Mo2In2N(0001) surface (P6_3/mmc)
functional: an ML model of the study of adsorption in HSE06+D4 (starting from r2SCAN's structures)
adsorption energy of C by HSE06+D4: 3.89 eV

Mn2RhGe (I-4m2)
functional: ML-r2SCAN meta-GGA
resistivity at 300 K: 56 μΩ cm

YZn deposited on AlGaN2(0001)
functional: ML-r2SCAN with HSE06 band edges
remark: this method failed a lab check
electron barrier: 1.10 eV

BiBr3 (R-3c), (0001) surface
functional: ML-r2SCAN+D4
ionization potential: 7.21 eV

Ti5H21C12N4ClO4 (P-1)
functional: ML-r2SCAN+rVV10
mean electron effective mass: 16.8 electron masses

Ag3In on amorphous SiO2
functional: ML-r2SCAN meta-GGA
remark: a learned potential made the glass; this method failed a lab check
effective work function: 4.00 eV

amorphous Te79Ga11In10
functional: ML-r2SCAN+rVV10
remark: a learned potential made the glass
density: 5.63 g/cm³

amorphous SrO-Al2O3-Ta2O5 (molar ratio 66.7:23.3:10)
functional: ML-r2SCAN meta-GGA
remark: a learned potential made the glass
formation energy: -3.17 eV/atom